Surrogate-model predictions

formula & symmetry & case & theory & remark & result \\
\hline
4H-SiC & - & single Co interstitial paired with the C_Si substitutional defect at nearest-neighbour distance & ML-estimated HSE06 & shallow levels aren't counted & transition level below conduction band (0/-1) 0.16 eV \\
bixbyite Sc2O3 & - & P on Sc's site next to a vacancy of O & surrogate HSE06 & - & neutral complex dissociation energy 1.15 eV \\
ZnSe & - & interstitially diffusing W carrying total charge +2, zinc-blende & ML-r2SCAN & - & diffusion barrier 1.06 eV \\
monoclinic ZrO2 & - & nearest-neighbor pair of a F_i interstitial and a Ga atom occupying an O site & ML-predicted HSE06 & shallow levels aren't counted & thermodynamic -1/-2 level above the valence band 3.58 eV \\
diamond & - & mobile interstitial O with charge -2 & estimated r2SCAN & - & diffusion barrier 3.18 eV \\
La2O3 & P-3m1 & interstitially diffusing Te with charge 0, hexagonal & surrogate r2SCAN & - & rate-limiting migration barrier 0.72 eV \\
zinc-blende SiGe & F-43m & Se_Si-O_i complex, an ordered alloy & estimated HSE06 & shallow levels aren't counted & E_C − ε(+2/+1) 0.63 eV \\
bulk 2H-MoS2 & - & complex of an Ag atom occupying a Mo site and a vacancy on the S site & ML-estimated HSE06 & - & binding energy for Ag_Mo(-1) + v_S(-1) → Ag_Mo–v_S(-2) 1.49 eV \\